Please note that all values here are machine-learned estimates of the indicated method's results, not actual calculations or measurements. Some random noise has been added.

For Ru(0001) bonded to YF3(001) (β-YF3 structure) with 12.6 Cl atoms per square nanometre in between (remark: this method failed a lab check: a work of adhesion's change between two substrates), we find the surrogate r2SCAN+rVV10 work of separation after relaxation to be 0.6 J/m2.
Note on substitutional Ba next to Ga at a site normally held by Si in Si (Fd-3m) (remark: all defects neutral): pairwise binding energy with surrogate HSE06 is 0.7 eV.
[surrogate HSE06] The neutral complex binding energy for a defect pair in SiGe, ordered as zinc blende (the real alloy is random) with the vanadium-on-Si substitution next to the Au_Si substitutional defect is 1.16 eV.
The surrogate r2SCAN+rVV10 prediction for the relaxed work of adhesion of Pd(001) on Sr-ended orthorhombic perovskite-type SrHfO3(101) with 13.6 atoms of Cl per square nanometre where the two meet (remark: this method failed a lab check: a work of adhesion's change between two substrates) is 1.2 J/m².
The surrogate HSE06 pair binding strength (energy by which the neutral pair lies below its separate neutral constituents) for wurtzite ZnO containing one Nb atom in an interstitial position and Sc occupying one Zn site as nearest neighbours is about -0.5 eV.
Based on surrogate HSE06, the defect-pair binding energy for a complex of an extra S atom between lattice sites and a single Ge atom replacing Zn at nearest-neighbour separation in ZnTe (remark: all defects neutral) is estimated at about 1.91 eV.
With exchange and correlation described by surrogate HSE06, the association energy (energy released on pairing, with all species neutral) for a complex of Nb occupying one Si site and one Cr atom in an interstitial position at nearest-neighbour separation in Si is 1.8 eV.
For the nearest-neighbour configuration of Se at a site normally held by Si and the Ni-on-Si substitution in SiGe (F-43m), the binding energy (energy released when two neutral defects form a neutral pair) expected from surrogate HSE06 is 1.6 eV.
Evaluating the pair dissociation energy (energy needed to split the neutral pair into isolated neutral defects) for a pair of adjacent defects in bixbyite Y2O3 comprising B substituting for Y and an extra Pt atom between lattice sites with surrogate HSE06 gives 2.54 eV.
